Estimates for ideal, clean interfaces

a film of Yb (111) on FeRh (110) was studied in ML-predicted r2SCAN+rVV10, where its work of separation equals 2.38 J/m2.

Within ML-predicted r2SCAN+rVV10, a film of SiO2 (100) [P4_12_12] on CaGeN2 (110) is found to have a work of separation of 2.32 J/m2.

I4/mcm W5Si3(101) on P3121 AlPO4(10-10) was studied in ML-predicted r2SCAN+rVV10 (remark: this method failed a lab check: work of separation), where its work of separation equals 1 J/m2.

Within ML-predicted r2SCAN+rVV10, a film of Pa (110) on YGa2 (11-20) is found to have a work of separation of 2.8 J/m2.

Within ML-predicted r2SCAN+rVV10, a film of GaS (0001) on Bi2Te2Se (0001) is found to have a work of separation of 0.2 J/m2.

Within ML-predicted r2SCAN+rVV10, P63/mmc Os(10-10) on Pmc21 InGaN2(010) [wurtzite (10-10)] (remark: this method failed a lab check: work of separation) is found to have a work of separation of 2.72 J/m2.

a film of HfRu (100) on Hf2S (10-12) was studied in ML-predicted r2SCAN+rVV10, where its work of separation equals 4.97 J/m2.

Within ML-predicted r2SCAN+rVV10, a film of TaAs (001) on δ-NbN (100) is found to have a work of separation of 2.66 J/m2.

Within ML-predicted r2SCAN+rVV10, a film of LuS (100) on Hf5Ge3 (10-10) is found to have a work of separation of 2.36 J/m2.

a film of CrN (100) on rhombohedral GeTe (11-20) was studied in ML-predicted r2SCAN+rVV10, where its work of separation equals 0.87 J/m2.

a film of CuFeO2 (01-12) on CaMg2N2 (0001) was studied in ML-predicted r2SCAN+rVV10, where its work of separation equals 1.39 J/m2.

Within ML-predicted r2SCAN+rVV10, I4/mcm TiSb2(101) on Cmcm HfGe2(010) is found to have a work of separation of 1.91 J/m2.

Within ML-predicted r2SCAN+rVV10, a film of HfH2 (101) on PdTe (10-10) is found to have a work of separation of 1.53 J/m2.

a film of Ag2SO4 (011) on KTaO3 (110) was studied in ML-predicted r2SCAN+rVV10, where its work of separation equals 1.03 J/m2.

Within ML-predicted r2SCAN+rVV10, P63mc MoN(10-10) on P4/mmm PdHg(101) is found to have a work of separation of 2.16 J/m2.

a film of TlBiTe2 (0001) on Ag2BaS2 (0001) was studied in ML-predicted r2SCAN+rVV10, where its work of separation equals 0.55 J/m2.

Within ML-predicted r2SCAN+rVV10, I4/mcm Cr5B3(112) on Cmcm ScGe(001) is found to have a work of separation of 3.22 J/m2.

Within ML-predicted r2SCAN+rVV10, a film of Ni2In3 (0001) on GeSe (100) (remark: this method failed a lab check: work of separation) is found to have a work of separation of 0.84 J/m2.

I41/a SrWO4(101) on P-3m1 La2O3(0001) was studied in ML-predicted r2SCAN+rVV10, where its work of separation equals 0.76 J/m2.

a film of VIr3 (110) on NiSb2 (010) was studied in ML-predicted r2SCAN+rVV10, where its work of separation equals 3.35 J/m2.

the Li (110)–In2O3 (01−12) (corundum type) interface was studied in ML-predicted r2SCAN+rVV10 (remark: this method failed a lab check: a work of adhesion's change between two substrates), where its work of separation equals 2.32 J/m2.

Within ML-predicted r2SCAN+rVV10, a film of Ti5Al2C3 (0001) on Rh2P (100) is found to have a work of separation of 5.56 J/m2.

a film of Ti3Al (0001) on Cu2O (111) was studied in ML-predicted r2SCAN+rVV10 (remark: this method failed a lab check: work of separation), where its work of separation equals 4.4 J/m2.

a film of Nb2Se (001) on LaSn3 (100) was studied in ML-predicted r2SCAN+rVV10, where its work of separation equals 1.22 J/m2.

a film of trigonal GeO2 (10-10) on SnSe (100) [Pnma] was studied in ML-predicted r2SCAN+rVV10, where its work of separation equals 1.02 J/m2.

a film of Pt2Si (112) on Bi2O2Se (103) was studied in ML-predicted r2SCAN+rVV10 (remark: this method failed a lab check: work of separation), where its work of separation equals 1.21 J/m2.

a film of IrO2 (110) on KI (100) was studied in ML-predicted r2SCAN+rVV10 (remark: this method failed a lab check: work of separation), where its work of separation equals 0.82 J/m2.

a film of Tm (0001) on NbAs (001) was studied in ML-predicted r2SCAN+rVV10, where its work of separation equals 3.65 J/m2.

a film of Sn (101) on TiAl (101) was studied in ML-predicted r2SCAN+rVV10, where its work of separation equals 2.16 J/m2.

Within ML-predicted r2SCAN+rVV10, a film of VH2 (111) on Pa (101) is found to have a work of separation of 2.7 J/m2.

Within ML-predicted r2SCAN+rVV10, a film of SiTe2 (10-10) on Ni2Si (001) is found to have a work of separation of 1.85 J/m2.

a film of SiC (110) [F-43m] on cubic GeTe (110) was studied in ML-predicted r2SCAN+rVV10, where its work of separation equals 2.13 J/m2.